These calculated values have been blurred a little, so none is exact.

We consider the Cu Σ3(111) GB with interstitial B at site 1, for which the approximate r2SCAN (Ansatz, relaxing) segregation energy per defect is about -0.44 eV.
The approximate r2SCAN (Ansatz, on a learned potential's structure, mesh ang: 32) functional places the segregation energy per defect for a Σ5(310) Mo GB with O_Mo at the compressed site at -2.0 eV.
Modelling a Σ9(114) grain boundary in Cu with O at interstitial site 1 with approximate r²SCAN, one finds that the segregation energy per defect is -1.1 eV.
For the segregation energy per defect of the Ru (10-14) GB with C_i (site 1) + C_i (site 2) + S_Ru (tight site), approximate r2SCAN (Ansatz, on a learned potential's structure, mesh ang: 32) yields about -1.63 eV.
The approximate r2SCAN (VASP, on a learned potential's structure, coarse mesh) prediction for the segregation energy per defect of a Σ = 5 (210) boundary in copper containing carbon in interstitial void 1 is -1.11 eV.
The segregation energy per defect that approximate r2SCAN (VASP, on a learned potential's structure, coarse mesh) assigns to a Σ13(320) grain boundary in Mo with B in hole 1 is about -3.34 eV.
With exchange and correlation described by approximate r²SCAN, the segregation energy per defect for a (10-12) grain boundary in Ru with S for its roomy atom is about -0.91 eV.
Applied to a Ru (10-14) grain boundary with O at interstitial site 1, substitutional C at the loose site and substitutional S at the tight site, approximate r²SCAN gives the segregation energy per defect as -1.0 eV.
Result for a Σ11(113) grain boundary in Cu with C in hole 1 and C for its roomy atom, in a 2-fold cell, approximate r2SCAN (Ansatz, relaxing) level, segregation energy per defect: -1.1 eV.
Approximate r²SCAN puts the segregation energy per defect for the Mo Σ3(112) GB with O (site 1) and C (site 2) interstitials in a 2× supercell at about -1.30 eV.
Note on a Σ11(113) grain boundary in Rh with B for its tight atom: segregation energy per defect with approximate r²SCAN is about -0.5 eV.
At the approximate r2SCAN (VASP, on a learned potential's structure, cutoff ev: 450, mesh ang: 32, semicore: True) level, the segregation energy per defect for the Mo Σ3(111) GB with interstitial O at site 1 is -2.61 eV.
For a system consisting of the Ru (10-13) GB with V_Ru (loose site), the approximate r2SCAN (VASP, on a learned potential's structure, coarse mesh) segregation energy per defect is about -0.6 eV.
